Estimates from a network trained on simulations:

[ML-DFT (r2SCAN)] BeNa₂S₄Sn in I4̄, temp. 300 K: isotopically pure lattice thermal conductivity = 1.72 W/(m K)
[ML-DFT (r2SCAN)] Ca₁₅O₁₆Os in P4/mmm, temp. 300 K: isotopically pure lattice thermal conductivity = 10.7 W/(m K)
[ML-r²SCAN+rVV10] Al₂Ba₃Se₆ in C2/c: mean lattice thermal conductivity with one isotope of each element at 300 K by the Boltzmann equation in r2SCAN = 0.79 W/(m K)
[ML-r²SCAN+U] ZnCuNi3GeO7 in P4/nmm, at 300 K: isotopically pure lattice thermal conductivity = 18.6 W/(m K)
[ML-DFT (r2SCAN)] AgCaF₄LaO₄ in P1̄: mean lattice thermal conductivity with one isotope of each element at 300 K by the Boltzmann equation in r2SCAN = 1.84 W/(m K)
[ML-DFT (r2SCAN)] AgGaCr4S8 in F-43m, at 300 K: isotopically pure lattice thermal conductivity = 8.9 W/(m K)
[ML-r²SCAN+rVV10] CdMgTe₄Zn₂ in I4̄, temperature: 300: mean lattice thermal conductivity with one isotope of each element at 300 K by the Boltzmann equation in r2SCAN = 6.7 W/(m K)
[ML-r²SCAN+rVV10] Ba4NiSe3 in I4/mmm, at 300 K: isotopically pure lattice thermal conductivity = 4.1 W/(m K)
[ML-r²SCAN+U] InO₆TaTl₂ in R3, temp. 300 K: isotopically pure lattice thermal conductivity = 2.05 W/(m K)
[ML-DFT (r2SCAN)] HfO₅W in I4/mmm, temp. 300 K: isotopically pure lattice thermal conductivity = 5.1 W/(m K)
[ML-DFT (r2SCAN)] N₄SiSnZn₂ in Pmn2₁: mean lattice thermal conductivity with one isotope of each element at 300 K by the Boltzmann equation in r2SCAN = 42 W/(m K)
[ML-DFT (r2SCAN)] MoO₈SiY₂ in I4̄, temperature: 300: mean lattice thermal conductivity with one isotope of each element at 300 K by the Boltzmann equation in r2SCAN = 4.1 W/(m K)